ML-r²SCAN predicts that the Co_Zr + Zr_Co antisite pair in zirconium cobalt carbide ZrCo3C (space group Pm-3m) (charge: 0) has a swap energy ΔE_swap for two nearby atoms of 3.3 eV.
ML-r2SCAN+rVV10 gives the Cr_Te + Te_Cr antisite pair in rock-salt CrTe (charge: 0) a swap energy ΔE_swap for two nearby atoms of 4.6 eV.
ML-r²SCAN gives the Mg_Tl + Tl_Mg antisite pair in La-Mg-Al-Tl compound La3Mg2Al3Tl (space group Amm2) (charge: 0) a swap energy ΔE_swap for two nearby atoms of 0.3 eV.
ML-r²SCAN predicts that Si and Ta on each other's sites in Ta4SiHo2 (space group Cmcm) (charge: 0) has a swap energy ΔE_swap for two nearby atoms of 1.6 eV.
ML-r²SCAN gives Pd and Co on each other's sites in CoNiPd2 (space group P4/mmm) (charge: 0) a swap energy ΔE_swap for two nearby atoms of 0.1 eV.
ML-r2SCAN+rVV10 predicts that the Zr_Te + Te_Zr antisite pair in zirconium telluride Zr2Te (space group C2/m) (charge: 0) has a swap energy ΔE_swap for two nearby atoms of 3.0 eV.
ML-r²SCAN predicts that the Co_Si + Si_Co antisite pair in lanthanum cobalt silicide LaCoSi3 (space group P-3m1) (charge: 0) has a swap energy ΔE_swap for two nearby atoms of 1.7 eV.
ML-r²SCAN predicts that the Ag_Sn + Sn_Ag antisite pair in Er-Ag-Sn compound ErAgSn (space group P6_3mc) (charge: 0) has a swap energy ΔE_swap for two nearby atoms of 2.0 eV.
ML-r2SCAN+rVV10 gives the Bi_Sc + Sc_Bi antisite pair in bismuth scandium sulfide Bi3ScS6 (space group R-3) (charge: 0) a swap energy ΔE_swap for two nearby atoms of 0.4 eV.
ML-r²SCAN gives Pa and O on each other's sites in Ge2OPa2 (space group Cmc21) (charge: 0) a swap energy ΔE_swap for two nearby atoms of 5.5 eV.
ML-r²SCAN gives the Ti_Fe + Fe_Ti antisite pair in Fe-Ti compound FeTi3 (space group P4/mmm) (charge: 0) a swap energy ΔE_swap for two nearby atoms of 0.9 eV.
ML-r²SCAN predicts that the In_Ga + Ga_In antisite pair in Ga-In compound Ga2In7 (space group Cmcm) (charge: 0) has a swap energy ΔE_swap for two nearby atoms of 0.1 eV.
ML-r²SCAN predicts that the W_Mo + Mo_W antisite pair in Mn3Cr9MoW3C16 (space group P3m1) (charge: 0) has a swap energy ΔE_swap for two nearby atoms of -0.3 eV.
ML-r2SCAN+rVV10 gives the Ge_Se + Se_Ge antisite pair in Mg2Ge2Se6 (space group R-3) (charge: 0) a swap energy ΔE_swap for two nearby atoms of 3.5 eV.
ML-r2SCAN+rVV10 gives the As_Mn + Mn_As antisite pair in MnAs2O4 (space group C2) (charge: 0) a swap energy ΔE_swap for two nearby atoms of 2.2 eV.
ML-r2SCAN+rVV10 predicts that O and Ge on each other's sites in GeO (space group Pnma) (charge: 0) has a swap energy ΔE_swap for two nearby atoms of 5.5 eV.